Estimates, from a fitted model

Columns: ML-estimated average atomic volume [Å³]; ML-estimated bulk modulus [GPa]; ML-estimated Debye temperature θ_D [kelvin]; ML-estimated thermal conductivity [W/(m K)]; ML-estimated highest optical phonon frequency [cm^-1]
Ni₂CeGa 16.88 94 242 13 234
DyTlN2 15.22 129 305 7.0 545
SnAuBr3 31.5 13.8 106 0.40 237
C₈Fe₃H₂Sb₁₀ (space group C2/m, #12) 17.69 46.4 270 4.0 1455
K3HWO5 16.40 31.2 246 1.1 1786
Rb₂MoSO₆ 17.59 22.1 229 1.3 1144
K₂Sr₂C₃O₉ 14.37 43.7 347 1.5 1449
Cs3Sb2Br4.53I4.47 42.0 13.2 119 0.28 192